ML-r²SCAN gives InCoAs2 in I-42d an effective LO phonon energy ħω_LO of 27 meV.
ML-r2SCAN+rVV10 and r2SCAN predicts that Zn4Te3S in R3m has an effective LO phonon energy ħω_LO of 29 meV.
ML-r²SCAN predicts that GaSeO4F in C2/c has an effective LO phonon energy ħω_LO of 60 meV.
ML-r2SCAN+rVV10 and r2SCAN gives Y6Ge3S14 in P3 an effective LO phonon energy ħω_LO of 32 meV.
ML-r²SCAN gives Ti2CaSiO7 in Amm2 an effective LO phonon energy ħω_LO of 79 meV.
ML-r²SCAN predicts that Mo2MnO4 in Fd-3m has an effective LO phonon energy ħω_LO of 65 meV.
ML-r²SCAN gives Ca2La3Si3O12F in P63/m an effective LO phonon energy ħω_LO of 55 meV.
ML-r²SCAN predicts that Be3HgS4 in R3m has an effective LO phonon energy ħω_LO of 47 meV.
ML-r²SCAN gives Sr2O5Se in C2/m an effective LO phonon energy ħω_LO of 40 meV.
ML-r2SCAN+rVV10 and r2SCAN gives Ho2SeO2 in R-3m an effective LO phonon energy ħω_LO of 51 meV.
ML-r²SCAN gives Zn2YC2O6F3 in Pbcn an effective LO phonon energy ħω_LO of 54 meV.
ML-r2SCAN+rVV10 and r2SCAN predicts that LaCsS2 in I4/m has an effective LO phonon energy ħω_LO of 31 meV.
ML-r²SCAN gives calcium perchlorate in Aem2 an effective LO phonon energy ħω_LO of 47 meV.
ML-r2SCAN+rVV10 and r2SCAN gives InCsSiS4 in P2_12_12_1 an effective LO phonon energy ħω_LO of 20 meV.
ML-r2SCAN+rVV10 and r2SCAN predicts that ErCsSiS4 in P2_12_12_1 has an effective LO phonon energy ħω_LO of 25 meV.
ML-r2SCAN+rVV10 and r2SCAN gives NaSbO3 in C2 an effective LO phonon energy ħω_LO of 63 meV.
ML-r²SCAN predicts that PrHO in F-43m has an effective LO phonon energy ħω_LO of 84 meV.
ML-r²SCAN gives Sr2Ca2TaGaCO10 in P1 an effective LO phonon energy ħω_LO of 60 meV.
ML-r2SCAN+rVV10 and r2SCAN gives antimony(V) fluoride in C2/c an effective LO phonon energy ħω_LO of 42 meV.
ML-r²SCAN gives WBaSO5F2 in P2_1/c an effective LO phonon energy ħω_LO of 41 meV.
ML-r²SCAN predicts that MgAs3P in P4_2/nmc has an effective LO phonon energy ħω_LO of 28 meV.
ML-r²SCAN predicts that Fe3V4K3As2O21 in P2_1/c has an effective LO phonon energy ħω_LO of 56 meV.
ML-r²SCAN gives Bi6Sn5Zn4O21 in P2/c an effective LO phonon energy ħω_LO of 46 meV.
ML-r²SCAN predicts that Rb6Mg3As5P2Ru2Au3 in P-1 has an effective LO phonon energy ħω_LO of 16 meV.
ML-r²SCAN predicts that Al5Mg2Ba3Si5N15 in Cm has an effective LO phonon energy ħω_LO of 65 meV.
ML-r²SCAN predicts that Cd2P3I in C2/c has an effective LO phonon energy ħω_LO of 13 meV.
ML-r²SCAN gives ZnGeH6 in R-3 an effective LO phonon energy ħω_LO of 59 meV.
ML-r2SCAN+rVV10 and r2SCAN predicts that Ga6Mn3SiTeS13 in P3 has an effective LO phonon energy ħω_LO of 35 meV.
ML-r²SCAN gives KHC4O4F2 in Pbcm an effective LO phonon energy ħω_LO of 45 meV.
ML-r²SCAN gives Co4SO4Te in P2_13 an effective LO phonon energy ħω_LO of 44 meV.
ML-r²SCAN predicts that NaLi2AsO4 in Pmn21 has an effective LO phonon energy ħω_LO of 68 meV.
ML-r²SCAN gives Cu2CdSiSe3S in Cm an effective LO phonon energy ħω_LO of 27 meV.